ML-r²SCANh gives tetragonal MgPb4S4Se in I4/m a low-frequency dielectric constant of 103.

ML-r²SCAN and HSE06 gives Y2Cr2Cu2Ir2O15 in P1 a low-frequency dielectric constant of 18.

ML-DFT (r2SCAN) predicts that tetragonal ordered Sr1.5Ca0.5AlRuO6 in P42/nnm has a low-frequency dielectric constant of 31.

ML-DFT (r2SCAN) predicts that LiGa3Ag2Hg6Se12 in Pna21 has a low-frequency dielectric constant of 17.

ML-r²SCAN+U and HSE06 predicts that monoclinic LuMoO12P3 in P21/c has a low-frequency dielectric constant of 9.

ML-r²SCAN+U and HSE06 gives monoclinic Ge3Mg2O8 in C2/m a low-frequency dielectric constant of 9.

ML-DFT (r2SCAN) gives trigonal La7O48Rb24Sb16Y in P-3m1 a low-frequency dielectric constant of 10.

ML-DFT (r2SCAN) predicts that BaLaCuThS5 in Fmmm has a low-frequency dielectric constant of 20.

ML-r²SCAN, with HSE06's ε∞ predicts that tetragonal gadolinium oxytelluride in I4/mmm has a low-frequency dielectric constant of 24.

ML-PBE0 predicts that orthorhombic ordered Mg0.75Cd0.125Zn0.125O in Ibca has a low-frequency dielectric constant of 13.

ML-DFT (r2SCAN) gives InHf3F15 in P-1 a low-frequency dielectric constant of 8.

ML-DFT (r2SCAN) gives SnGe2O4 in P21/c a low-frequency dielectric constant of 12.

ML-hybrid DFT (HSE06) predicts that orthorhombic strontium metaniobate in Pnma has a low-frequency dielectric constant of 49.

ML-DFT (r2SCAN) predicts that monoclinic ISi2Tb3Te8 in C2/c has a low-frequency dielectric constant of 15.

ML-r²SCAN+U and HSE06 gives monoclinic Co3FeO12Sc4 in P2/m a low-frequency dielectric constant of 18.

ML-DFT (r2SCAN) predicts that monoclinic Ag2O7P2Pd in C2/c has a low-frequency dielectric constant of 8.

ML-DFT (r2SCAN) predicts that NaCrP2S6 in Fdd2 has a low-frequency dielectric constant of 8.

ML-r²SCAN+U and HSE06 predicts that Rb4ScAl3O8 in R3 has a low-frequency dielectric constant of 9.

ML-HSEsol gives cubic PdSnZr in F-43m a low-frequency dielectric constant of 21.

ML-DFT (r2SCAN) predicts that orthorhombic CuEuNdS3 in Pnma has a low-frequency dielectric constant of 17.

ML-r²SCANh gives triclinic Ag3Cu3P2S8 in P1 a low-frequency dielectric constant of 9.

ML-hybrid DFT (HSE06) predicts that triclinic magnesium molybdate in P-1 has a low-frequency dielectric constant of 7.

ML-r²SCAN and r²SCAN+rVV10 predicts that SO3 in P21/m has a low-frequency dielectric constant of 4.6.

ML-r²SCAN and r²SCAN+rVV10 predicts that triclinic Pb15TaTe24 in P1 has a low-frequency dielectric constant of 45.

ML-r²SCAN and r²SCAN+rVV10 predicts that orthorhombic K3LuP2 in Ibam has a low-frequency dielectric constant of 10.

ML-DFT (r2SCAN) predicts that rhombohedral Bi4CdP4S in R3m has a low-frequency dielectric constant of 51.

ML-r²SCAN and r²SCAN+rVV10 gives rhombohedral Bi2PbSe4 in R-3m a low-frequency dielectric constant of 78.

ML-r²SCAN and r²SCAN+rVV10 predicts that monoclinic Ni2(H2PO3)2(C2O4) in C2/c has a low-frequency dielectric constant of 5.2.

ML-DFT (r2SCAN) gives monoclinic AuBi2O6Te in C2/c a low-frequency dielectric constant of 26.

ML-r²SCAN+U and HSE06 gives monoclinic FeMoGeO4·H2O in Pc a low-frequency dielectric constant of 11.

ML-r²SCAN and r²SCAN+rVV10 predicts that monoclinic Al11GaSeTe14Y4 in Cc has a low-frequency dielectric constant of 13.

ML-r²SCAN and HSE06 gives monoclinic AlCuO4Sr2 in P2/m a low-frequency dielectric constant of 12.